Estimated by a model fitted to DFT

{"formula": "rutile TiO2", "case": "C on O's site next to interstitial H", "xc": "ML-estimated HSE06", "fixed-charge binding energy for C_O(0) + H_i(+1) → C_O–H_i(+1) [eV]": 0.81}
{"formula": "zinc-blende AlAs", "case": "S at a site normally held by As in the first coordination shell of the F-on-As substitution", "xc": "ML-predicted HSE06", "binding energy for E_F pinned at the valence band's top [eV]": -0.42}
{"formula": "zinc-blende ZnSe", "case": "one N atom in place of a host Se atom immediately neighbouring Ga occupying one Zn site", "xc": "ML-HSE06", "stabilization energy of the pair in Ga_Zn(+1) + N_Se(-1) → Ga_Zn–N_Se(0) [eV]": 0.79}
{"formula": "bromellite (BeO)", "case": "one Ga atom in place of a host O atom adjacent to interstitial Fe", "xc": "ML-predicted HSE06", "energy released by the reaction Ga_O(-3) + Fe_i(-2) → Ga_O–Fe_i(-5) [eV]": 0}
{"formula": "crystalline InGaZnO4, with Ga and Zn ordered in rows", "case": "Si on the In sublattice next to Mn at an interstitial site", "xc": "ML-HSE06", "binding energy of the +1 complex [eV]": 0.53}
{"formula": "β-Si3N4", "sg": "P63/m", "case": "hydrogen atom at an interstitial site beside tin substituting for silicon", "xc": "estimated HSE06", "neutral binding energy [eV]": 0.37}
{"formula": "wurtzite ZnO", "case": "Ag on Zn's site next to As on Zn's site", "xc": "ML-HSE06", "energy released by the reaction Ag_Zn(-1) + As_Zn(+1) → Ag_Zn–As_Zn(0) [eV]": 0.73}
{"formula": "monoclinic HfO2", "case": "Ag substituting for Hf directly beside the Sc_Hf substitutional defect", "xc": "ML-predicted HSE06", "pair binding energy at total charge 0 [eV]": 0.76}
{"formula": "alpha-quartz GeO2", "sg": "P3121", "case": "first-neighbour pair formed by an interstitial Be atom and Si occupying one Ge site", "xc": "surrogate HSE06", "energy gain upon Si_Ge(0) + Be_i(+2) → Si_Ge–Be_i(+2) [eV]": 0.07}
{"formula": "diamond-cubic Ge", "sg": "Fd-3m", "case": "Ga on Ge's site next to Sb on Ge's site", "xc": "estimated HSE06", "binding energy, neutral complex from neutral partners [eV]": 1.19}
{"formula": "hexagonal GaN", "case": "single Se atom replacing N and the Si_Ga substitutional defect side by side", "xc": "ML-HSE06", "equilibrium binding energy at the valence band's top [eV]": -0.77}
{"formula": "monoclinic Ga2O3", "case": "Sn_Ga-N_i complex", "xc": "estimated HSE06", "binding energy (positive if they attract) (Sn_Ga(+1) + N_i(-1) → Sn_Ga–N_i(0)) [eV]": 0.62}
{"formula": "α-quartz SiO2", "case": "Ba atom occupying a Si site paired with a vacancy on the O site", "xc": "ML-predicted HSE06", "association energy for Ba_Si(-1) + v_O(0) → Ba_Si–v_O(-1) [eV]": 3.73}
{"formula": "diamond cubic Si", "sg": "Fd-3m", "case": "complex of a N interstitial and a Si interstitial", "xc": "ML-HSE06", "binding energy (positive if they attract) (N_i(-1) + Si_i(0) → N_i–Si_i(-1)) [eV]": 2.8}
{"formula": "4H-SiC", "case": "nearest-neighbour configuration of F at a site normally held by C and a single Al atom replacing C", "xc": "ML-predicted HSE06", "pair binding energy at total charge +2 [eV]": 2.11}
{"formula": "bixbyite In2O3", "case": "magnesium on the indium site paired with a phosphorus atom occupying an oxygen site", "xc": "ML-predicted HSE06", "binding energy for Mg_In(-1) + P_O(+1) → Mg_In–P_O(0) [eV]": 0.9}
{"formula": "tetragonal SrTiO3", "case": "Ge on the Sr sublattice with a single Na atom replacing Sr as its nearest neighbour", "xc": "ML-HSE06", "neutral binding energy [eV]": 1.74}
{"formula": "cubic BN", "case": "nearest-neighbor pair of substitutional Ga on the B sublattice and Al substituting for B", "xc": "ML-predicted HSE06", "Fermi-level-dependent binding energy at the valence band's top [eV]": -0.3}
{"formula": "m-ZrO2", "case": "S_O substitution paired with Te replacing an O atom", "xc": "ML-HSE06", "binding energy associated with S_O(+4) + Te_O(+4) → S_O–Te_O(+8) [eV]": -0.7}
{"formula": "α-Al2O3", "case": "Li on Al's site next to Y on Al's site", "xc": "surrogate HSE06", "binding energy (positive if they attract) (Li_Al(0) + Y_Al(0) → Li_Al–Y_Al(0)) [eV]": 0.74}
{"formula": "alpha-SnO", "case": "S on O's site next to Ta on Sn's site", "xc": "ML-HSE06", "equilibrium binding energy at the valence band's top [eV]": 0.01}
{"formula": "wurtzite AlN", "sg": "P63mc", "case": "silicon on the aluminum site paired with a Na_i interstitial", "xc": "estimated HSE06", "charge-neutral pair binding energy [eV]": 1.59}
{"formula": "cubic diamond (C)", "case": "complex of substitutional B on the C sublattice and a V_C vacancy", "xc": "ML-predicted HSE06", "Fermi-level-dependent binding energy at mid-gap [eV]": 1.92}
{"formula": "Si2N2O", "sg": "Cmc21", "case": "substitutional Ga on the N site and P at a site normally held by Si on neighbouring sites", "xc": "estimated HSE06", "binding energy (positive if they attract) (Ga_N(0) + P_Si(+1) → Ga_N–P_Si(+1)) [eV]": 1.15}